Estimates, from a fitted model

Each compound, then its ML-estimated band gap [eV]
potassium mercury gallium selenide (KHg₂GaSe₄): 1.94
K6ZnTe4: 2.72
tin lithium thallium sulfide (SnLi₂Tl₂S₄): 2.32
rubidium tin palladium fluoride (Rb₄Sn₃PdF₁₂): 3.35
BiBaS₂Br: 1.77
GaP₀.₇₆Sb₀.₂₄: 1.76
strontium europium aluminum oxide (Sr₃.₉₈Eu₀.₀₂Al₁₄O₂₅) (No. 51): 6.30
Tl₂Rb₂Sb₂Se₇: 1.54